Rough figures, taken from calculations and perturbed at random

We ran approximate r²SCAN on In_i diffusion in wurtzite gallium nitride (P63mc) (1+ charge state) (remark: In r2SCAN a form with the displaced host atom further from the guest, or the host further rearranged, lies up to 0.2 eV below the lowest compact form) and found that its 2D migration barrier in the (0 0 1) plane is 1.45 eV.